Ni5Ta3 (Cmmm), (221) surface
functional: ML-RPBE
Ead of C using RPBE: 1.44 eV

SmTiPt(001) surface (P4/nmm, tetragonal)
functional: an ML model of the study of adsorption in HSE06+D4 (starting from r2SCAN's structures)
HSE06+D4 adsorption energy of hydrogen: -0.73 eV

Mn6Ge2N (P4/mmm), (211) surface
functional: an ML model of the study of adsorption in HSE06+D4 (starting from r2SCAN's structures)
HSE06+D4 adsorption energy of hydrogen: -0.64 eV

Ga4Ag(121) surface (I4/m, tetragonal)
functional: ML-r2SCAN
H adsorption energy (r2SCAN): 0.33 eV

Mn4GaC2As(20-21) surface (P-6m2, hexagonal)
functional: an ML model of the study of adsorption in HSE06+D4 (starting from r2SCAN's structures)
HSE06+D4 adsorption energy of oxygen: -0.28 eV

Ho2OsAl3(133) surface (Fdd2, orthorhombic)
functional: ML-BEEF-vdW, on RPBE's structures
E_ads(H) from BEEF-vdW: -0.78 eV

Al2ZnInGa2(11-20) surface (R3m, rhombohedral)
functional: an ML model of the study of adsorption in HSE06+D4 (starting from r2SCAN's structures)
CO adsorption energy (HSE06+D4): -0.57 eV

AlBi11Mo3Ir3(101) surface (Cm, monoclinic)
functional: an ML model of the study of adsorption in HSE06+D4 (starting from r2SCAN's structures)
OH adsorption energy (HSE06+D4): -0.72 eV

CaNi5Si3 (Pnma), (010) surface
functional: ML-r2SCAN
H adsorption energy (r2SCAN): -0.76 eV

SrNiLa4(001) surface (Pmma, orthorhombic)
functional: ML-r2SCAN
adsorption energy of NH2 calculated with the r²SCAN functional: -1.63 eV

CaSrNi (Cmcm), (001) surface
functional: an ML model of the study of adsorption in HSE06 (starting from r2SCAN's structures)
HSE06 adsorption energy of CO: -1.09 eV

GdRe5Sb(0001) surface (R-3, rhombohedral)
functional: ML-r2SCAN
O adsorption energy (r2SCAN): -1.29 eV

Hf2LiSb(103) surface (Immm, orthorhombic)
functional: ML-r2SCAN
F adsorption energy (r2SCAN): -2.70 eV

NiRh2Ga3(001) surface (P4/mmm, tetragonal)
functional: ML-r2SCAN
O adsorption energy (r2SCAN): 0.12 eV

LaCuO2(01-12) surface (R-3m, rhombohedral)
functional: an ML model of the study of adsorption in HSE06+D4 (starting from r2SCAN's structures)
HSE06+D4 adsorption energy of hydrogen: 0.89 eV

Ba4O3(0001) surface (R-3m, rhombohedral)
functional: ML-RPBE
Ead of N using RPBE: -0.36 eV